{"compound": "RbLuMgSe3", "space_group": "#146", "system": "(01-12) facet", "method": "ML-BEEF-vdW, on RPBE's structures", "adsorption energy of O by BEEF-vdW [eV]": 0.85}
{"compound": "Rb3AgO", "space_group": "#194", "system": "at 300 K", "method": "ML-r2SCAN", "isotopically pure lattice thermal conductivity [W/(m K)]": 0.56}
{"compound": "Ibam Ba2ZnSb2(110) contacted by Pm-3m Fe4N(100)", "method": "ML-r²SCAN+rVV10 with HSE06 band edges", "remark": "this method failed a lab check", "electron barrier [eV]": 0.15}
{"compound": "La4ScMg5", "space_group": "#123", "method": "ML-r2SCAN", "shear modulus [GPa]": 20.5}